Estimates from a network trained on simulations (not simulated directly):

SmCo2Si2 (I4/mmm) / ML-r2SCAN / modulus of rigidity (G): 102 GPa
Li3BBi2 (I-42d) / ML-r²SCAN+rVV10 / modulus of rigidity (G): 19.7 GPa